LaSr2Au8Sn3 (space group C2/m) by ML-r²SCAN → smallest intraband plasma frequency 2.8 eV